Properties predicted by machine learning for real and hypothetical materials (not calculations)

the gallium tin ruthenium selenide Ga3Sn2RuSe10 (space group Cm, #8) was studied in ML-r2SCAN and r2SCAN+rVV10, where its static dielectric constant κ equals 14.7.